These calculated values have been blurred a little, so none is exact

Formula, Symmetry, System, Functional, Result
β-Si3N4, -, Si-site Mg (Mg_{Si}), approximate hybrid DFT (HSE06), (0/−1) thermodynamic transition level above the valence band edge 0.13 eV
Ga2O3, C2/m, "Sb migration by the interstitial mechanism, β-phase, charge +3", approximate hybrid DFT (HSE06), energy barrier for migration along [0 1 0] 1 eV